Predictions of a model fitted to DFT for materials that may not exist.

monolayer GaTe on TaN(100) / ML-r2SCAN+rVV10 / W_ad (unrelaxed) 1.34 J/m2
cubic In2O3(100)/cubic SrZrO3(100) stack / ML-r2SCAN+rVV10 with HSE06 band edges / VBO (In2O3 − SrZrO3) -0.68 eV